Approximate values: calculated results with some random noise added.

The approximate HSE06+SOC prediction for the hole barrier from InAs into Al0.125Ga0.875As0.25Sb0.75 of the InAs–Al0.125Ga0.875As0.25Sb0.75 heterointerface on a (001) InAs substrate is about -0.5 eV.
The value we adopt for the approximate HSE06 charge-state transition level (-1/0) under the CBM of a N vacancy defect neighboring substitutional Y on the Al site (Vac_N–Y_Al) in 2H-AlN is 1.2 eV.
The electron barrier from Cu3VS4 into AlGa3N4 for AlGa3N4(010) [wurtzite (11-20)]/Cu3VS4(100), according to approximate r²SCAN+rVV10 with HSE06 band edges, is 1.30 eV.
What does approximate r²SCAN+rVV10 with HSE06 band edges give for the electron barrier from CaFI into CH of the CH/CaFI vdW heterojunction? 0.67 eV.
We report the approximate r²SCAN+rVV10 with HSE06 band edges electron barrier from AgAlTe2 into MoTe2 for hexagonal MoTe2(0001)/AgAlTe2(101) as -0.45 eV.
For substitutional Sn on Si site 1 (1 Ge and 3 Si neighbors) in layer 3 of the a-Ti0.50(Si,Ge)0.50/Si0.5Ge0.5 interface (sample 13), approximate r²SCAN (Ansatz, on VASP's structure, spin orbit: False) gives the ΔE_seg (bulk reference) as about 0.07 eV.
In approximate r²SCAN (VASP, relaxed, force limit: 0.01), the change in electron Schottky barrier height associated with substitutional Sb on Si site 2 of plane 3, with 4 Si nearest neighbors, in sample 2 of an amorphous Ti0.62Si0.38 contact to Si is about -0.50 eV.
Based on approximate r2SCAN, the energy for Ge-site substitution in the Si0.5Ge0.5 interior with respect to the main interfacial site for S substituting for Ge or Si at the Si0.5Ge0.5/Si(110) heterointerface (1.19·10¹⁴ at./cm²) (remark: the alloy is an ordered stand-in) is estimated at -0.05 eV.
For reference, the approximate r2SCAN E_m (3D) for S migration by the vacancy mechanism in Y3Al5O12 (Ia-3d, garnet, on O's site, paired with a vacancy of O, charge +2) is 2.2 eV.
